Estimates for ideal, clean interfaces

formula	functional	remark	W_sep [J m⁻²]
tetragonal InBi(001)/cubic ThN(100)	ML-r²SCAN+rVV10	-	1.17
CsCl-type NdCd(110)/tetragonal FePt(100)	ML-r²SCAN+rVV10	-	3.78
hexagonal YGa2(11-20)/cubic RuAl(111)	ML-r²SCAN+rVV10	-	4.46
monoclinic Ni3Sn4(100)/WC-type ZrTe(11-20)	ML-r²SCAN+rVV10	-	1.92
hexagonal Ru7B3(10-10)/fcc Cu(111)	ML-r²SCAN+rVV10	-	3.64
I41/amd Sn(100) on Pm-3m TiRe(111)	ML-r²SCAN+rVV10	-	3.58
TaN(10-11) [P-62m]/monoclinic TaON(100)	ML-r²SCAN+rVV10	this method failed a lab check: work of separation	2.58
orthorhombic KCuO2(010)/CsCl-type TlCl(100)	ML-r²SCAN+rVV10	-	0.49
Cd(0001) on TaSi2(0001) (C40 structure)	ML-r²SCAN+rVV10	this method has passed no lab check, and failed one on pairs that react	1.88
orthorhombic AlO2H(100)/cubic NaBr(110)	ML-r²SCAN+rVV10	-	0.36
marcasite-type NiSb2(010)/cubic RuAl(100)	ML-r²SCAN+rVV10	-	3.79
α-V2C(010)/cubic V3Sb(110)	ML-r²SCAN+rVV10	-	6.15
rhombohedral As(0001)/orthorhombic AuSn4(001)	ML-r²SCAN+rVV10	-	0.53
tetragonal Zr2Ni(101)/cubic Ar(111)	ML-r²SCAN+rVV10	this method failed a lab check: work of separation	0.16
orthorhombic Cu2GeTe3(101)/hexagonal Mo2GaC(0001)	ML-r²SCAN+rVV10	-	2.92
hexagonal NbSe2(0001)/trigonal Sc2C(0001)	ML-r²SCAN+rVV10	-	3.97